{"compound": "Ta2S", "space_group": "P-3m1", "method": "ML-DFT (r2SCAN)", "electrical resistivity at 300 K [μΩ cm]": 47}
{"compound": "Ni4Ge", "space_group": "P4/nmm, no. 129", "method": "ML-DFT (r2SCAN)", "electrical resistivity at 300 K [μΩ cm]": 18.2}
{"compound": "Ba2Au7Ga2", "space_group": "C2/m, no. 12", "method": "ML-DFT (r2SCAN)", "electrical resistivity at 300 K [μΩ cm]": 49}
{"compound": "FeCo3Ga2", "space_group": "P4/mmm, no. 123", "method": "ML-DFT-PBEsol", "electrical resistivity at 300 K [μΩ cm]": 9.8}